Output of a DFT surrogate for real and hypothetical materials.

[ML-r²SCAN] intermetallic Y8AgIn3 [P63mc]: shear modulus = 29.9 GPa
[ML-r2SCAN+rVV10 with HSE06 band edges] AgBaTeF [P4/nmm], N_Te defect (remark: further charges may be stable): trap level Et − Ev (0/-1) = 0.88 eV
[ML-r²SCAN] Si-Mg-O-N glass (cation ratio Si:Mg = 55:45, N/(N+O) = 0.24) (remark: a learned potential made the glass): formation energy per atom = -2.44 eV/atom
[ML-r2SCAN+rVV10 with HSE06 band edges] RbCaF3(100)/SnO2(110) heterojunction: valence band offset (RbCaF3 relative to SnO2) = -2.04 eV
[ML-r2SCAN+rVV10] amorphous Ge33Sb37Se30 (remark: a learned potential made the glass): formation energy per atom = 0.01 eV/atom
[ML-r²SCAN] InZnAlOx glass (In:Zn:Al = 95:3:2) (remark: a learned potential made the glass): static relative permittivity = 15.9
[ML-r²SCAN] (511) intermetallic Cu13Sn2 surface [C2/m]: work function = 4.69 eV
[ML-r²SCAN] Ba5Ge5Bi [P-6m2], one germanium and one bismuth atom with their lattice sites swapped, charge: 0: close anti-site pair energy = 0.65 eV
[ML-r2SCAN+rVV10] amorphous Zn44Sb20Te21Se15 (remark: a learned potential made the glass): formation energy per atom = -0.34 eV/atom
[ML-r2SCAN+rVV10] VRb3Sb3O5F13 [P21/m]: E_f = -2.59 eV/atom
[ML-r2SCAN with HSE06 band edges] HfOS [P213], Fe on Hf's site (remark: further charges may be stable): trap level Et − Ev (0/-1) = 0.55 eV
[ML-r²SCAN] Zr4N5 [I4/m]: room-temperature resistivity = 63 μΩ cm